Q: What does ML-r2SCAN+U shifted to the HSE06 gap give for Cr₂Na₃AsO₆ [C2/m, #12]?
A: The direct optical absorption coefficient α at λ = 589 nm is 0 per μm.